The numbers that follow are not calculations or measurements: all are machine-learned estimates of what the specified method would give. Some random noise has been added.

If you need the binding energy E_b for neutral pair from neutral constituents (positive = bound) for a Ca–O defect pair (Ca_Si–O_Ge) in zinc blende SiGe (an ordered alloy), ML-predicted DFT-HSE06 gives about 3.5 eV.
For H on Ge's site next to Se on Ge's site in diamond-cubic Ge (Fd-3m), ML-predicted DFT-HSE06 gives the pairing energy (neutral pair from neutral constituents, positive = bound) as 2.2 eV.
The entry for a fluorine–chromium defect pair ($\mathrm{F_{i}}$–$\mathrm{Cr_{i}}$) in zinc-blende SiGe (No. 216, ordered alloy phase) records the ML-predicted DFT-HSE06 complex binding energy for neutral defects (positive = bound) as about 0.8 eV.
The predicted binding energy (positive if they attract) (between neutral defects) for the complex formed by an interstitial Mn atom and a Cr dopant on a Si site in zinc-blende SiGe (long-range-ordered alloy), using ML-predicted DFT-HSE06, is about 2.7 eV.
